Estimated by a model fitted to DFT

film of monoclinic TiO(001) on tetragonal BaTiO$_{3}$(210); ML-r2SCAN+rVV10 (remark: this method failed a lab check: work of separation); work of separation: 2.71 J/m²
film of tetragonal TiAl$_{3}$(101) on cubic Nb(110); ML-r2SCAN+rVV10; work of separation: 3.57 J/m²
film of hexagonal MoP(10$\bar{1}$0) on tetragonal Sr$_{4}$As$_{2}$O(001); ML-r2SCAN+rVV10 (remark: this method failed a lab check: work of separation); work of separation: 1.04 J/m²
film of rhombohedral NaYS$_{2}$(0001) on trigonal La$_{2}$O$_{2}$S(0001); ML-r2SCAN+rVV10; work of separation: 0.6 J/m²
film of cubic ScAl$_{3}$(110) on monoclinic Ta$_{2}$Te$_{3}$(20$\bar{1}$); ML-r2SCAN+rVV10; work of separation: 0.96 J/m²
film of cubic Nb$_{3}$Au(100) on cubic ScS(100); ML-r2SCAN+rVV10; work of separation: 2.11 J/m²
film of cubic YB$_{6}$(111) on tetragonal PdHg(101); ML-r2SCAN+rVV10; work of separation: 1.95 J/m²
film of hexagonal MnSb(10$\bar{1}$0) on orthorhombic ScGe(111); ML-r2SCAN+rVV10; work of separation: 1.56 J/m²
film of cubic Au(111) on cubic PrMg(100); ML-r2SCAN+rVV10; work of separation: 2.9 J/m²
film of tetragonal Y$_{2}$BiO$_{2}$(001) on orthorhombic CaCl$_{2}$(110); ML-r2SCAN+rVV10 (remark: this method failed a lab check: work of separation); work of separation: 0.69 J/m²
film of hexagonal Dy(10$\bar{1}$1) on tetragonal TiSb$_{2}$(110); ML-r2SCAN+rVV10; work of separation: 2.52 J/m²
film of hexagonal VP(10$\bar{1}$0) on tetragonal MgF$_{2}$(100); ML-r2SCAN+rVV10 (remark: this method failed a lab check: work of separation); work of separation: 0.24 J/m²
RuAl(110) on O-ended PtCoO2(0001) (delafossite structure); ML-r2SCAN+rVV10 (remark: this method has passed no lab check, and failed one on pairs that react); work of separation: 3.62 J/m²
P42/mnm CrO2(110) on P6/mmm ThNi2(0001); ML-r2SCAN+rVV10; work of separation: 3.81 J/m²
Pt3Sn(111) on PtSi(011) (MnP structure); ML-r2SCAN+rVV10 (remark: this method has passed no lab check, and failed one on pairs that react); work of separation: 2.95 J/m²
film of hexagonal Ru(0001) on trigonal BeF$_{2}$(10$\bar{1}$1); ML-r2SCAN+rVV10 (remark: this method failed a lab check: work of separation); work of separation: 0.73 J/m²